Estimated by a model fitted to DFT

We ran ML-HSE06 on B on Si's site next to P on Si's site in zinc-blende SiGe (an ordered alloy) and found that its binding energy with the Fermi level at the valence band's top is 0.28 eV. When a complex of vanadium in an interstitial position and Ca at the Si position in beta-Si3N4 in No. 176 is calculated with ML-predicted HSE06, the pairing energy (Ca_Si (q = 0) + vanadium_i (q = +2) -> (Ca_Si-vanadium_i) (q = +2), energy released on pairing) is 1.48 eV.